Estimates, from a fitted model

Table. ML-estimated Debye temperature [kelvins].
ScEuSb | 234
Sn2PbI | 127
Co1.25O0.06Ge0.94 | 398
Ti0.8Ta0.2 | 228
Ge2F10C6O7 | 209
SrTi3 | 269
YLi2Sn | 321
AlSi2Sb | 388
LaOsAl4Sn2 | 313
Dy3Co3Bi4 | 212
Eu0.96Fe3.6V0.4As11.94 | 381
Ti3Al0.8Ga0.2 | 474
La3Ni1.6B2Pt0.4N2.9 | 315
Zn3Al2Si3O12 | 675
Y4.96Ho0.04Si4 | 372
Sb1.5Lu0.5Te3 | 172
Mo5P0.8B2.2 | 496
LaCo2B2H | 480
Fe2.66Rh5B1.99Si0.01 | 366
HoSc4AgGe4 | 358
Nb3Al0.9F0.1 | 281
TaGaCu | 357
Lu7Ti3 | 207
Sr3Mn2RuO9 | 446
Br3N | 121
Nd2BiTeP | 187
Ta0.94Re0.06 | 269
Sr6La3Ga2Cu12Se26 | 237
Zr2Ni0.56Fe0.44 | 230
LaAl4P2Ir | 383
Sm3Dy2Zn6Si6Ni30 | 380
YAgS2 [Pnma] | 241